| crystal | symmetry | system | functional | remark | result |
|---|---|---|---|---|---|
| Li2Mg3Si4SnGe | R-3m | - | ML-r2SCAN meta-GGA | - | shear modulus of elasticity 38.1 GPa |
| amorphous Zr40Hf23Ti20Ta17 oxide | - | - | ML-r²SCAN with HSE06's shift | a learned potential made the glass; this method failed a lab check | predicted Tauc-plot optical bandgap 4.43 eV |
| PbCuSbTe$_{3}$ | P2$_{1}$/m, no. 11 | - | ML-r²SCAN+rVV10 | - | effective mass of electrons 0.249 m0 |
| Ni$_{11}$O$_{12}$ (nickel oxide) | C2/m, no. 12 | - | ML-r²SCAN+U+rVV10 | - | formation energy from the elements -1.12 eV per atom |
| K$_{3}$NbSe$_{4}$ (potassium niobium selenide) | Pnma, no. 62 | substitutional Os impurity at the Nb site (OsNb) | ML-DD-RSH-CAM | further charges may be stable | charge-state transition level (1-/0) referenced to the VBM 2.02 eV |
| Rb$_{2}$NaMnF$_{6}$ (rubidium sodium manganese fluoride) | I4/mmm, no. 139 | - | ML-r²SCAN+U, with HSE06's ε∞ | - | static dielectric constant κ 6.16 |
| AgZn–Ge(001) interface | - | - | ML-r2SCAN meta-GGA | - | interfacial energy σ 0.81 J m⁻² |
| amorphous SiO2/HfO2 with an oxide layer of Tb, at 10.9×10¹⁴ cations/cm² | - | - | ML-r2SCAN meta-GGA | a learned potential made the glass; this method failed a lab check; the HfO2 is largely crystalline | V$_{th}$ shift -0.410 V |
| Mg(0001) (P6$_{3}$/mmc)/K$_{2}$Te(111) (Fm$\bar{3}$m) interface, fit 2 | - | - | ML-r²SCAN+rVV10 | this method failed a lab check | work of separation (WoS) 0.22 J m⁻² |
| Hf$_{3}$Cu$_{2}$ZnAl$_{6}$ intermetallic | P4/mmm, no. 123 | (113) face | ML-r2SCAN meta-GGA | - | r²SCAN adsorption energy of CO -2.13 eV |
| amorphous Al64Sn31In5 oxide | - | - | ML-r²SCAN+rVV10 | a learned potential made the glass | volumetric mass density 4.72 g/cm³ |
| Ca$_{3}$SeTe$_{2}$ | Pca2$_{1}$, no. 29 | vacant Se site (VSe) | ML-DD-RSH-CAM | further charges may be stable | charge-state transition level (0/1+) referenced to the VBM 2.28 eV |
| Cd$_{2}$SiS$_{4}$ | I$\bar{4}$2m, no. 121 | (112) face | ML-r2SCAN meta-GGA | - | valence band maximum below the vacuum level 6.63 eV |
| PdCu$_{2}$ intermetallic | Fm$\bar{3}$m, no. 225 | (110) face | ML-r2SCAN meta-GGA | - | electron work function 4.71 eV |
| Ir$_{4}$Ge$_{3}$ (iridium germanide) | Pnma, no. 62 | - | ML-r2SCAN meta-GGA | - | predicted band gap 0.00 eV |
| Zr$_{6}$TeS$_{17}$ | Pm, no. 6 | - | ML-r²SCAN and r²SCAN+rVV10 | - | static dielectric constant κ 12.1 |
| CrGa$_{3}$ intermetallic | Pm$\bar{3}$m, no. 221 | - | ML-DFT (PBEsol) | - | intrinsic resistivity at 300 K 21.3 μΩ·cm |
| amorphous Ge62Al38 oxide | - | - | ML-HSE06 hybrid DFT | a learned potential made the glass | predicted band gap including tail states 4.72 eV |
| GaPO$_{2}$S$_{2}$ | C2, no. 5 | substitutional F impurity at the S site (FS) | ML-HSE06 hybrid DFT | further charges may be stable | charge-state transition level (0/1+) referenced to the VBM 2.47 eV |
| Ce$_{3}$N$_{4}$ (cerium nitride) | Pnma, no. 62 | (101) face | ML-r²SCAN+D4 | - | valence band maximum below the vacuum level 3.83 eV |
| a-(SiO2)0.784(Na2O)0.074(Y2O3)0.062(ZnO)0.08 | - | - | ML-r2SCAN meta-GGA | a learned potential made the glass | static dielectric constant 6.17 |
| Ni$_{2}$B–β-Ga$_{2}$O$_{3}$(001) interface | - | - | ML-r²SCAN with HSE06 band edges | this method failed a lab check | Φ$_{Bn}$ 0.57 eV |
| amorphous Si$_{0.75}$P$_{0.18}$Ge$_{0.07}$O$_{2.09}$ | - | - | ML-r²SCAN+rVV10 | a learned potential made the glass | volumetric mass density 2.39 g/cm³ |
| Mn | Im$\bar{3}$m, no. 229 | - | ML-r2SCAN meta-GGA | - | intrinsic resistivity at 300 K 19.8 μΩ·cm |